Machine-learning estimates, not calculations

ML-predicted HSE06 run on wurtzite GaN in P63mc, Na on Ga's site next to Ti on Ga's site finished: complex binding energy (Na_Ga′′ + Ti_Ga^{•} ⇌ (Na_Ga-Ti_Ga)′, > 0 is attractive) = 1.24 eV
ML-predicted HSE06 run on diamond-cubic germanium in Fd-3m, vanadium on a lattice site adjacent to Al on a lattice site finished: complex binding energy (Al_Ge′ + vanadium_Ge^{•} ⇌ (Al_Ge-vanadium_Ge)^{×}, > 0 is attractive) = 0.47 eV
estimated HSE06 run on rutile GeO2 in P42/mnm, In on Ge's site next to a vacancy of O finished: complex binding energy (Fermi energy at the valence band edge, > 0 is attractive) = 0.8 eV
ML-HSE06 run on α-quartz silicon(IV) oxide, P–Ca complex (P_Si–Ca_Si) finished: complex binding energy (Ca_Si′ + P_Si^{•} ⇌ (Ca_Si-P_Si)^{×}, > 0 is attractive) = 1.89 eV
ML-predicted HSE06 run on sphalerite zinc monoselenide, Cl–Ba complex (Cl_Se–Ba_Zn) finished: complex binding energy (neutral defects, > 0 is attractive) = 0.36 eV
surrogate HSE06 run on cuprite (red copper oxide), Cl–C complex (Cl_O–C_O) finished: complex binding energy (C_O^{×} + Cl_O^{•} ⇌ (C_O-Cl_O)^{•}, > 0 is attractive) = 0.28 eV
ML-estimated HSE06 run on 4H-carborundum, S–Br complex (S_C–Br_Si) finished: complex binding energy (Br_Si′ + S_C^{•} ⇌ (Br_Si-S_C)^{×}, > 0 is attractive) = 2.14 eV
ML-estimated HSE06 run on hexagonal boron nitride, Fe–N complex (Fe_i–N_B) finished: complex binding energy (Fermi energy at the conduction band edge, > 0 is attractive) = 2.93 eV
estimated HSE06 run on zinc-blende CdTe in F-43m, N on Te's site next to a vacancy of Te finished: complex binding energy (N_Te′ + V_Te^{••} ⇌ (N_Te-V_Te)^{•}, > 0 is attractive) = 0.67 eV
ML-HSE06 run on cubic yttrium sesquioxide, H–Li complex (H_i–Li_Y) finished: complex binding energy (Li_Y^{×} + H_i^{•} ⇌ (Li_Y-H_i)^{•}, > 0 is attractive) = 0.82 eV
ML-HSE06 run on zinc-blende GaAs in F-43m, Ag on Ga's site next to interstitial Cr finished: complex binding energy (Ag_Ga′ + Cr_i^{•} ⇌ (Ag_Ga-Cr_i)^{×}, > 0 is attractive) = 1.18 eV
ML-estimated HSE06 run on carbon (C) in Fd-3m, vanadium in an interstitial position adjacent to Sb on a lattice site finished: complex binding energy (neutral defects, > 0 is attractive) = 3.3 eV
ML-estimated HSE06 run on hafnium(IV) oxide (HfO2) in Pca21, F–Y complex (F_i–Y_Hf) finished: complex binding energy (Fermi energy at the conduction band edge, > 0 is attractive) = 0.23 eV
ML-estimated HSE06 run on 2H-tungsten(IV) selenide in P63/mmc, Se–Fe complex (Se_W–Fe_W) finished: complex binding energy (Fe_W^{×} + Se_W^{×} ⇌ (Fe_W-Se_W)^{×}, > 0 is attractive) = 0.16 eV
ML-estimated HSE06 run on diamond cubic Si in Fd-3m, vacancy of Si next to interstitial Ni finished: complex binding energy (V_Si′′ + Ni_i^{×} ⇌ (V_Si-Ni_i)′′, > 0 is attractive) = 1.5 eV
ML-estimated HSE06 run on hafnium zirconate (HfZrO4) in Pc, Sr–Mn complex (Sr_Hf–Mn_Zr), compositionally ordered alloy finished: complex binding energy (Mn_Zr^{×} + Sr_Hf′′ ⇌ (Mn_Zr-Sr_Hf)′′, > 0 is attractive) = 0.31 eV